Task: estimate the ML-r2SCAN with HSE06's shift result for Lu0.49Hf0.38Al0.13O1.69 glass (remark: a learned potential made the glass; this method failed a lab check).
Answer: estimated Tauc gap 5.5 eV